CaAlF5 in Immm was studied in ML-r²SCAN, where its electron effective mass equals 0.59 m_e.